Estimated by a model fitted to DFT

estimated r2SCAN+rVV10 gives B2 TmTl(110)/orthorhombic phosphorus(010) (remark: this method failed a lab check: work of separation) a work of separation of 1.56 J/m². estimated r2SCAN+rVV10 gives Be(0001) on MoO2(−101) (tugarinovite structure) (remark: this method has passed no lab check, and failed one on pairs that react) a work of separation of 2.79 J/m². estimated r2SCAN+rVV10 predicts that orthorhombic distrontium germanide (001)/orthorhombic Bi$_{2}$GeO$_{5}$(110) has a work of separation of 1.95 J/m². estimated r2SCAN+rVV10 gives NaCl-type terbium nitride (100)/tetragonal lanthanum oxyfluoride (100) a work of separation of 0.98 J/m². estimated r2SCAN+rVV10 gives monoclinic scandium tantalate (110)/cubic argon(100) a work of separation of 0.15 J/m². estimated r2SCAN+rVV10 predicts that tetragonal NbPd$_{3}$(001)/cubic yttrium hexaboride (110) has a work of separation of 3.96 J/m². estimated r2SCAN+rVV10 gives tetragonal CoPt(001)/cementite-type Cr$_{3}$C(011) a work of separation of 4.88 J/m². estimated r2SCAN+rVV10 predicts that P-62m TaN(10-11) on Pm-3n Nb3Ge(100) has a work of separation of 3.84 J/m².